If I recall correctly, Cl$_7$Fe$_2$Na has an ML-estimated highest optical phonon frequency of 45.5 meV.
Y0.56Eu0.44NbO4 is characterized by an ML-estimated highest phonon frequency of 827 cm⁻¹.
If I recall correctly, CoLa$_6$Pd$_{10}$ has an ML-estimated highest zone-centre phonon frequency of 192 wavenumbers.
Inset: Cs2Cr2CdH10O10; ML-estimated maximum zone-centre phonon frequency = 2700 cm⁻¹.
Ca2CuWO6 (space group I4/m); ML-estimated highest phonon frequency; 107 meV
The ML-estimated highest phonon frequency ω_max characteristic of Na2Tm10Tl2O17 is 650 cm⁻¹.